Estimates from a network trained on simulations for real and hypothetical materials (not simulated directly):

- In₀.₁₂₅Ga₀.₈₇₅As₀.₆₂₅Sb₀.₃₇₅–In₀.₄₃₇₅Ga₀.₅₆₂₅As₀.₃₇₅Sb₀.₆₂₅ heterointerface (substrate: GaSb(001)): ML-HSE06 + spin-orbit coupling (remark: this method failed a lab check) hole barrier from the first layer into the second 0.01 eV
- GaSb–InAlSb (In content 12.5%) heterointerface (substrate: GaSb(001)): ML-HSE06 + spin-orbit coupling (remark: this method failed a lab check) electron barrier from the first layer into the second 0.42 eV
- Na2UTl2RhF12 [C2/c]: ML-r2SCAN and HSE06 static dielectric constant 9.2
- SnGe₉ [P2₁, No. 4]: ML-DFT-r2SCAN bulk modulus 67 GPa